Calculated results with some random noise added

monoclinic HfO2, single Ba atom replacing Hf immediately neighbouring one Cu atom in an interstitial position / approximate HSE06 / (0/-1) level measured from the valence band maximum 2.41 eV
hexagonal La2O3, complex of substitutional Ge on the La sublattice and N on the O site / approximate HSE06 / E(+2/0) − E_VBM 1.95 eV